Zn2Mn3F10 (space group #166) was studied in ML-r²SCAN+U, where its formation energy equals -2.81 eV per atom. PbGeSe4 (space group #91) was studied in ML-HSE06, where its estimated E_gap equals 0.53 eV. Within ML-r2SCAN, Ce4Ni10Al21 (space group C2/m) is found to have an estimated E_gap of 0.00 eV. a film of PbSe(100) [Fm-3m] on LaOF(001) [P4/nmm] was studied in ML-r²SCAN+rVV10 with HSE06 band edges, where its valence-band offset (PbSe minus LaOF) equals 2.45 eV. Within ML-r²SCANh, SrAg2Se2 (space group I4/mmm) is found to have an estimated E_gap of 1.37 eV. The (001) facet of Na2Ca2(SO4)3 (space group #19) was studied in ML-r2SCAN, where its ionisation energy equals 6.98 eV. Within ML-r²SCAN+rVV10, amorphous Hf47Mo33Sc20 oxide (remark: a learned potential made the glass) is found to have an energy of formation ΔE_f of -3.20 eV per atom. Within ML-r²SCANh, orthorhombic LaTaO4 (remark: without LO-TO splitting) is found to have a highest Γ-point phonon frequency of 864 cm-1. Within ML-r²SCAN+rVV10, LaMg2(111) [Fd-3m] grown on GdVO4(110) [I4_1/amd] (remark: this method failed a lab check) is found to have a work of interfacial separation of 1.75 J/m². Within ML-r²SCAN+rVV10 with HSE06 band edges, a film of ZnGa2O4(100) [Fd-3m] on ZnGeP2(110) [I-42d] is found to have a valence-band offset (ZnGa2O4 minus ZnGeP2) of -3.11 eV. The (11-20) facet of Mn4Y11Ga5 (space group #166) was studied in an ML model of the study of adsorption in HSE06 (starting from r²SCAN's structures), where its E_ad of Cl using HSE06 equals -3.21 eV. Within ML-r²SCAN+rVV10, bilayer TaRuTe4 (remark: this method failed a lab check) is found to have an interlayer separation energy of 0.365 J/m².